Estimates for ideal, clean interfaces

I4mm BaSrTi2O6(100) [perovskite (110)] on C2/m Ga2O3(100) by surrogate r2SCAN+rVV10 => separation work 0.73 J m⁻²